Approximate values from a learned model for known or invented materials (not simulated directly):

Formula; Method; Remark; Rigid work of separation [J/m^2]
Al2O3–largely disordered In interface; ML-DFT (r2SCAN); a learned potential made the glass; 0.5